# Properties predicted by machine learning

According to ML-r2SCAN+rVV10 with HSE06 band edges, Cd(0001) on YVO4(110) (zircon structure) has a φBn of 0.27 eV.
According to ML-DFT-r2SCAN, Sr2Zn3SnGe2 (space group P-62m) has an electrical resistivity at 300 K of 48 μΩ-cm.
According to ML-DFT-r2SCAN, HgP2 (space group P63/mmc) has a predicted electronic band gap of 0.14 eV.
At the ML-DFT-HSE06 level, TlCuF4 (space group P-1) shows a predicted electronic band gap of 2.13 eV.
According to ML-DFT-r2SCAN, HfCo4Zn8 (space group I4/mmm) has a ΔHf of -0.10 eV atom⁻¹.
At the ML-DFT-r2SCAN level, H in the Cu matrix (T = 900 K) shows a grain boundary segregation free energy of -0.19 eV.
At the ML-DFT-r2SCAN level, CaEu2Gd6Te12 (space group Pnma) shows an electron effective mass m* of 0.64 mₑ.
According to ML-DFT-r2SCAN, amorphous Al2O3 with a crystalline Zr3WN4 overlayer (remark: a learned potential made the glass; this method failed a lab check) has an effective work function of the metal on the dielectric of 4.51 eV.
According to ML-r2SCAN+rVV10, the BrGeTe4 homobilayer (remark: this method failed a lab check) has an interlayer separation energy of 0.324 J/m^2.
According to ML-DFT-r2SCAN, ScB4 (space group P2/m) has an unscreened plasma frequency of 2.86 eV.
At the ML-DFT-HSE06 level, a manganese substitutional on titanium in lithium orthotitanate (space group I4_1/a) (remark: further charges may be stable) shows an E(0/-) - E_VBM of 3.54 eV.
At the ML-r2SCAN+rVV10 with HSE06 band edges level, an Al2O3(100) [C2/m]/PbSe(100) [Fm-3m] junction shows a valence band offset ΔEv (positive if lower in PbSe) of -3.30 eV.
At the ML-r2SCAN+rVV10 level, LiSrLaSe3 (space group Cmcm) shows a mh of 1.38 mₑ.
According to ML-r2SCAN+rVV10, non-crystalline Al22Sb27Te38Se13 (remark: a learned potential made the glass) has a volumetric mass density of 5.09 g cm⁻³.
At the ML-r2SCAN+rVV10 level, a neutral selenium vacancy defect in Ga3PSe3 (space group C222_1) (Se-rich conditions) shows a defect formation energy of 2.27 eV.
According to ML-r2SCAN+U, the (100) surface plane of ordered LuSn0.5Ge0.5O3 (space group P-1) has an ionization energy of 5.62 eV.
According to ML-DFT-r2SCAN, K3ScCr2Se6 (space group C2/m) has a static dielectric constant ε0 of 12.6.
At the ML-DFT-r2SCAN level, non-crystalline 51.9MgO–24.4Sc2O3–23.7Al2O3 (mol%) (remark: a learned potential made the glass) shows an εs of 12.7.
At the ML-DFT-r2SCAN level, NaAlSnTa2WO12 (space group P-421m) shows a predicted electronic band gap of 2.78 eV.
At the ML-r2SCAN+U and HSE06 level, Mg14FeAlO16 (space group Pmmm) shows a static dielectric constant ε0 of 10.6.
At the ML-r2SCAN+rVV10 with HSE06 band edges level, monolayer HfSe2 on IrTe2 (remark: this method failed a lab check) shows a φBn of 0.30 eV.
At the ML-DFT-r2SCAN level, a stack with a mixed oxide of lanthanum (75%) and calcium (25%) between amorphous SiO2 and amorphous HfO2 (remark: a learned potential made the glass; this method failed a lab check; the HfO2 is largely crystalline) shows a Vth shift of -0.736 V.
According to ML-DFT-r2SCAN, a stack with a mixed oxide of boron (50%) and neodymium (50%) between amorphous SiO2 and amorphous HfO2 (remark: a learned potential made the glass; this method failed a lab check; the HfO2 is largely crystalline) has a Vth shift of -0.398 V.
At the ML-DFT-r2SCAN level, amorphous Sb95Nb5 oxide (remark: a learned potential made the glass) shows a formation energy per atom of -1.79 eV atom⁻¹.